{"compound": "Co12Ni17", "space_group": "I-43m", "system": "(310)-oriented surface", "method": "ML-r2SCAN meta-GGA", "work function [eV]": 4.68}
{"compound": "Fe2MnSi", "space_group": "P4/mmm", "system": "pair of Mn_Fe and Fe_Mn antisite defects, charge: 0", "method": "ML-r2SCAN meta-GGA", "energy to exchange two nearby atoms [eV]": 0.14}
{"compound": "Cr2O3 (0001) on SrMg2As2 (0001), coincidence cell 2", "method": "ML-r2SCAN+rVV10", "remark": "this method failed a lab check", "work of separation [J/m²]": 1.76}
{"compound": "Br3InO9", "space_group": "P6_3", "method": "ML-r2SCAN meta-GGA", "formation energy [eV/atom]": -0.23}